Estimates from a network trained on simulations for known or invented materials (not calculations):

Calculations on the (031) surface of Sc3W (Immm) with ML-r2SCAN yield a work function of 3.12 eV. With ML-r²SCAN+rVV10, we obtain for bilayer SeBr2 (remark: this method failed a lab check) a work of separation of 0.220 J/m². With ML-r²SCANh, we obtain for C4H14N2O11S2U (#15) (remark: without LO-TO splitting) a top optical phonon of 3437 cm⁻¹. Calculations on Y2Mn3Te3O18 (#155) with ML-r²SCAN+rVV10 yield a shear modulus of 63 GPa.